# Neural-network predictions for materials that may not exist (not simulated directly)

Task: estimate the ML-r²SCAN with HSE06 band edges result for a Mg2La/O-terminated diamond(100) Schottky junction (remark: this method failed a lab check).
Answer: barrier height ΦBn 3.96 eV